Neural-network predictions (not simulated directly)

crystal, symmetry, theory, result
As2Te2S, R-3m, ML-HSE06, clamped-ion dielectric permittivity ε(∞) 27
Cs5H13C8I4, P3, ML-HSE06, clamped-ion dielectric permittivity ε(∞) 2.8
Ba3Ga4O9, Cmm2, ML-r²SCAN0, clamped-ion dielectric permittivity ε(∞) 3.1
ordered Cs0.5K0.5AlSe2, P-3, ML-r2SCAN, ion-clamped dielectric constant (r²SCAN) 4.0
La3Ag10W3O18, Cc, ML-HSE06, clamped-ion dielectric permittivity ε(∞) 5.1
Rb2CaUS4, P2/m, ML-r2SCAN, clamped-ion dielectric permittivity ε(∞) 4.6
Ba2Nb2O7, Fd-3m, ML-HSE06, clamped-ion dielectric permittivity ε(∞) 5.0
Ba3Na6Y4In2O15, Cc, ML-r2SCAN, clamped-ion dielectric permittivity ε(∞) 3.6